Approximate values from a learned model for known or invented materials (not simulated directly)

With ML-r2SCAN, we obtain for Nb3ScHf2BC5 [Pmm2] a formation energy with spin-orbit coupling of -0.84 eV/atom. With ML-r²SCAN shifted to the HSE06 gap, we obtain for Cd2Rb3F7 [I4/mmm] an estimated onset above band gap of 1.403 eV. Calculations on Ga4Mg3Ca4Si2Ge6Se [I-4m2] with ML-r2SCAN yield an elastic constant (C11) of 112 GPa. With ML-r²SCAN+rVV10, we obtain for Mo2WMgSe6 [Fmmm] (calculated at 300 K) a tunnelling percent of conductivity of 1.4.